# Machine-learning estimates for known or invented materials (not calculations)

formula; space group; system; theory; result
BeNbSi3Rh2; Fm-3m; (110) surface; ML-BEEF-vdW, on RPBE's structures; energy of adsorption E_ad of sulfur at the BEEF-vdW level -1.92 eV
VSb3 (0001) surface; R-3m; -; ML-BEEF-vdW, on RPBE's structures; CO adsorption energy (BEEF-vdW) -0.29 eV
Sc3FeSn3 (001) surface; C2/m; -; ML-r2SCAN; ΔE_O* (r2SCAN) -1.68 eV
Mn7InN2; P4/mmm; (100) surface; ML-RPBE; hydrogen adsorption energy calculated with the RPBE functional -0.27 eV
La2CuSi (10-1) surface; P2_1/m; -; an ML model of the study of adsorption in HSE06 (starting from r2SCAN's structures); HSE06 adsorption energy of H -0.74 eV
SrSn2N2 (0001) surface; P-3m1; -; ML-RPBE; hydrogen adsorption energy calculated with the RPBE functional 0.65 eV
Li2BiAsS4 (201) surface; P2_1; -; an ML model of the study of adsorption in HSE06+D4 (starting from r2SCAN's structures); O adsorption energy (HSE06+D4) 1.58 eV
HfSn(BO3)2; R-3; (0001) surface; ML-RPBE; hydrogen adsorption energy calculated with the RPBE functional 1.50 eV
La6YScAg4 (111) surface; F-43m; -; ML-r2SCAN; ΔE_H* (r2SCAN) -1.00 eV
Sc2C (11-21) surface; P-31m; -; ML-r2SCAN; DFT-r2SCAN H2O adsorption energy -1.37 eV
HfPd2Al3; C2/m; (11-4) surface; an ML model of the study of adsorption in HSE06+D4 (starting from r2SCAN's structures); H adsorption energy (HSE06+D4) -0.87 eV
YZr3Ga (110) surface; P2_13; -; an ML model of the study of adsorption in HSE06+D4 (starting from r2SCAN's structures); S adsorption energy (HSE06+D4) -3.88 eV
YNbSn (100) surface; I4/mmm; -; ML-RPBE; hydrogen adsorption energy calculated with the RPBE functional -1.03 eV
CrSi2 (021) surface; Cmcm; -; ML-r2SCAN; DFT-r2SCAN OH adsorption energy -0.93 eV
AuGa (10-14) surface; R-3m; -; ML-r2SCAN; ΔE_F* (r2SCAN) -0.89 eV
CaCdF4 (010) surface; Cmmm; -; an ML model of the study of adsorption in HSE06 (starting from r2SCAN's structures); E_ads of CO (HSE06) -0.21 eV
U2BiSe (10-14) surface; R-3m; -; ML-RPBE; hydrogen adsorption energy calculated with the RPBE functional 0.12 eV
FePd (10-11) surface; P-6m2; -; ML-BEEF-vdW, on RPBE's structures; energy of adsorption E_ad of sulfur at the BEEF-vdW level -1.75 eV
Y6RhPd2 (011) surface; P2_1/c; -; an ML model of the study of adsorption in HSE06+D4 (starting from r2SCAN's structures); H adsorption energy (HSE06+D4) -1.22 eV
Zr2Ni2Si3 (130) surface; Cmcm; -; ML-r2SCAN; DFT-r2SCAN OH adsorption energy -1.48 eV
YFe12B6 (01-12) surface; R-3m; -; ML-BEEF-vdW, on RPBE's structures; energy of adsorption E_ad of hydrogen at the BEEF-vdW level -0.70 eV
CuNb2O6 (100) surface; P2/c; -; an ML model of the study of adsorption in HSE06 (starting from r2SCAN+rVV10's structures); E_ads of H2O (HSE06) -0.67 eV
Hf2PtAl3 (0001) surface; P6_3/mmc; -; ML-RPBE; carbon adsorption energy calculated with the RPBE functional 1.49 eV
TlC6O4Br4; Pmmn; (010) surface; ML-r2SCAN; ΔE_N* (r2SCAN) 2.23 eV
Y2CrIr5Si2 (100) surface; P4/mbm; -; ML-r2SCAN; DFT-r2SCAN CO adsorption energy -2.52 eV
NdGaSb2; I-42d; (110) surface; ML-RPBE; carbon adsorption energy calculated with the RPBE functional 3.74 eV
Pr2Mn3Cu9As7 (21-31) surface; P-6; -; ML-RPBE; oxygen adsorption energy calculated with the RPBE functional -0.41 eV
Ag3NdP2; P-3m1; (0001) surface; ML-r2SCAN; ΔE_H* (r2SCAN) 0.41 eV
Y2Pt2Sn (010) surface; Cmmm; -; ML-RPBE; nitrogen adsorption energy calculated with the RPBE functional -0.18 eV
Ca2PdGa6; P-3m1; (01-12) surface; an ML model of the study of adsorption in HSE06 (starting from r2SCAN's structures); HSE06 adsorption energy of H -0.17 eV
Cs3Tl2F6 (001) surface; I4/mmm; -; ML-RPBE; hydrogen adsorption energy calculated with the RPBE functional -0.01 eV
NdPaO4; R-3m; (0001) surface; ML-r2SCAN; DFT-r2SCAN H2O adsorption energy -0.66 eV